Compound; Space group; Method; V/N [Å³/atom]
titanium ruthenium phosphide TiRu15P64; P1, #1; ML-DFT (r2SCAN); 16
cesium potassium oxide Cs6KO; C2/c, #15; ML-DFT (r2SCAN); 52